Estimates from a network trained on simulations for real and hypothetical materials

[ML-DD-RSH-CAM] As₂CaMg₂ (P-3m1), point defect Li_{Ca} (remark: further charges may be stable): transition level ε(0/-) measured down from the CBM = 1.97 eV